Surrogate-model predictions

* cubic ScAs(100) on tetragonal SrWO₄(001): estimated r2SCAN+rVV10 (remark: this method failed a lab check: work of separation) interface separation energy 1.2 J/m2
* Pbcn CaNb2O6(010) on P42/nmc HfO2(100): estimated r2SCAN+rVV10 interface separation energy 1.9 J/m2
* P6/mmm TaB2(0001) on Fm-3m La(100): estimated r2SCAN+rVV10 interface separation energy 3.8 J/m2
* film of Cr(110) on AlF₃(101̄0) (rhombohedral trifluoride type): estimated r2SCAN+rVV10 (remark: this method failed a lab check: a work of adhesion's change between two substrates) work of interfacial separation per unit area 0.9 J/m2
* V(110) on Al2SiO5(101) (andalusite structure): estimated r2SCAN+rVV10 (remark: this method failed a lab check: a work of adhesion's change between two substrates) work of interfacial separation per unit area 1.8 J/m2
* MAX-phase Ti₂GaN(0001) on tetragonal CoSn₂(101): estimated r2SCAN+rVV10 interface separation energy 3.7 J/m2
* cubic ScPt₃(110) on fcc Pt(111): estimated r2SCAN+rVV10 interface separation energy 3.9 J/m2
* hexagonal Re(101̄1) on orthorhombic Pd₂B(101): estimated r2SCAN+rVV10 interface separation energy 4.8 J/m2